| Crystal | Space group | System | Method | Remark | Result |
|---|---|---|---|---|---|
| BiSe2 | C2/m | As on Se's site, in the growth that favours it most | ML-r2SCAN+rVV10 with HSE06 band edges | further charges may be stable | formation energy ΔE_f with the Fermi level at the center of the bandgap 1.07 eV |
| ordered Mg2.5Zn0.5Sb2 | Pm, monoclinic | O(Sb), in the growth that favours it most | ML-r2SCAN with HSE06 band edges | further charges may be stable | formation energy ΔE_f with the Fermi level at the center of the bandgap 1.91 eV |
| Zn9Al7Sb12As | R3m, rhombohedral | V(As), in the growth that favours it most | ML-r2SCAN+rVV10 with HSE06 band edges | further charges may be stable | formation energy ΔE_f with the Fermi level at the center of the bandgap 2.34 eV |
| ordered Hf0.75Zr0.25O2 | P-1, triclinic | H(i) | an ML model of the study of a defect (r2SCAN, against HSE06's band edges) | further charges may be stable | E_form (mid-gap Fermi level, growth conditions favoring the defect) 1.02 eV |